Surrogate-model predictions

1. wurtzite ZnO, Li_i defect and the O vacancy on neighbouring sites: estimated HSE06 binding energy (positive if they attract) (v_O(+2) + Li_i(+1) → v_O–Li_i(+3)) -0.88 eV
2. zinc-blende BAs, interstitial Cl paired with In on the B sublattice at nearest-neighbour distance: ML-HSE06 neutral binding energy 0.3 eV
3. beta-Ga2O3 (space group C2/m), Cl at an interstitial site next to P on the Ga sublattice: ML-estimated HSE06 stabilization energy of the pair in P_Ga(+2) + Cl_i(0) → P_Ga–Cl_i(+2) 0.14 eV
4. Hf0.5Zr0.5O2 in hafnia's polar orthorhombic form, with Hf and Zr in alternate (001) planes, C on the Zr site next to an extra, interstitial F atom: ML-estimated HSE06 energy lowering upon pairing, C_Zr(+1) + F_i(0) → C_Zr–F_i(+1) 1.12 eV